Surrogate-model predictions

Si, Ca_Si bound to a nearest-neighbour Si vacancy with charge +2, diamond-cubic / ML-r2SCAN / migration barrier: 2.08 eV
HfO2, Te interstitial, q = 0, monoclinic / ML-estimated r2SCAN / migration barrier: 2 eV
Ge [Fd-3m], Hf interstitial with charge +2, diamond-cubic / ML-predicted r2SCAN / activation energy for migration: 1.7 eV
LaAlO3, interstitial H [+1], rhombohedral / ML-predicted HSE06 / activation energy for migration: 0.5 eV
ZrO2 [P21/c], Mo migration by the interstitial mechanism, monoclinic, charge +3 / ML-r2SCAN / rate-limiting migration barrier: 2.49 eV
SiC [P63mc], Zn on Si moving with a neighbouring V_Si, q = -4, 4H / ML-estimated r2SCAN / migration barrier: 3.46 eV